Within ML-DFT (r2SCAN), CaMg3O4 (Pmmm) (remark: without LO-TO splitting) is found to have a maximum zone-center phonon frequency (no LO-TO splitting) of 609 cm^-1. Within ML-r2SCAN+rVV10, BiOF (P4/nmm) (remark: without LO-TO splitting) is found to have a maximum zone-center phonon frequency (no LO-TO splitting) of 502 cm^-1. Within ML-DFT (r2SCAN), Pr3SbO7 (Pnma) (remark: without LO-TO splitting) is found to have a maximum zone-center phonon frequency (no LO-TO splitting) of 745 cm^-1. W(PO4)Na (P-4) was studied in ML-r2SCAN+U (remark: without LO-TO splitting), where its maximum zone-center phonon frequency (no LO-TO splitting) equals 1092 cm^-1. Pt3FeO8 (P63mc) was studied in ML-DFT (r2SCAN) (remark: without LO-TO splitting), where its maximum zone-center phonon frequency (no LO-TO splitting) equals 653 cm^-1. Within ML-B3LYP, Hf4SiSnO12 (Pmc21) (remark: without LO-TO splitting) is found to have a maximum zone-center phonon frequency (no LO-TO splitting) of 925 cm^-1. LaO2 (Pa-3) was studied in ML-DFT (r2SCAN) (remark: without LO-TO splitting), where its maximum zone-center phonon frequency (no LO-TO splitting) equals 781 cm^-1. Within ML-DFT (r2SCAN), Ta2SbO7 (Cc) (remark: without LO-TO splitting) is found to have a maximum zone-center phonon frequency (no LO-TO splitting) of 947 cm^-1. BaMn2O4 (P21/m) was studied in ML-r2SCAN+U (remark: without LO-TO splitting), where its maximum zone-center phonon frequency (no LO-TO splitting) equals 615 cm^-1. Within ML-PBE0, BaZnTlNbO6 (F-43m) (remark: without LO-TO splitting) is found to have a maximum zone-center phonon frequency (no LO-TO splitting) of 761 cm^-1. Within ML-r2SCAN+rVV10, Zn(N3)2·2H2O (P21/c) (remark: without LO-TO splitting) is found to have a maximum zone-center phonon frequency (no LO-TO splitting) of 3537 cm^-1. Within ML-r2SCAN+U, rhodium phosphate (C2221) (remark: without LO-TO splitting) is found to have a maximum zone-center phonon frequency (no LO-TO splitting) of 1120 cm^-1. HfCrSn2 (Cmmm) was studied in ML-DFT (r2SCAN) (remark: without LO-TO splitting), where its maximum zone-center phonon frequency (no LO-TO splitting) equals 246 cm^-1. CuGaF5 (Immm) was studied in ML-DFT (r2SCAN) (remark: without LO-TO splitting), where its maximum zone-center phonon frequency (no LO-TO splitting) equals 635 cm^-1. ZnAl2SnAs4 (I-42m) was studied in ML-r2SCAN+rVV10 (remark: without LO-TO splitting), where its maximum zone-center phonon frequency (no LO-TO splitting) equals 361 cm^-1. Within ML-r2SCAN+rVV10, Bi2GeS4 (Pnma) (remark: without LO-TO splitting) is found to have a maximum zone-center phonon frequency (no LO-TO splitting) of 314 cm^-1. CsVCu4GeSe7 (P21) was studied in ML-DFT (r2SCAN) (remark: without LO-TO splitting), where its maximum zone-center phonon frequency (no LO-TO splitting) equals 350 cm^-1. Na24P3Os8N21 (Cmmm) was studied in ML-DFT (r2SCAN) (remark: without LO-TO splitting), where its maximum zone-center phonon frequency (no LO-TO splitting) equals 1225 cm^-1. Within ML-r2SCAN+rVV10, MgAsP (C2) (remark: without LO-TO splitting) is found to have a maximum zone-center phonon frequency (no LO-TO splitting) of 417 cm^-1. Within ML-r2SCAN+U, CaMn2Zn2CoF12 (Ibam) (remark: without LO-TO splitting) is found to have a maximum zone-center phonon frequency (no LO-TO splitting) of 515 cm^-1. Hf7Ga4NiBi4Ru8 (C2/m) was studied in ML-DFT (r2SCAN) (remark: without LO-TO splitting), where its maximum zone-center phonon frequency (no LO-TO splitting) equals 261 cm^-1. PbHfTiSnO6 (R3m) was studied in ML-DFT (r2SCAN) (remark: without LO-TO splitting), where its maximum zone-center phonon frequency (no LO-TO splitting) equals 787 cm^-1. calcium metaantimonate (P42/mnm) was studied in ML-DFT (r2SCAN) (remark: without LO-TO splitting), where its maximum zone-center phonon frequency (no LO-TO splitting) equals 789 cm^-1. Within ML-r2SCAN+U, HfNb2O7 (Pa-3) (remark: without LO-TO splitting) is found to have a maximum zone-center phonon frequency (no LO-TO splitting) of 1019 cm^-1.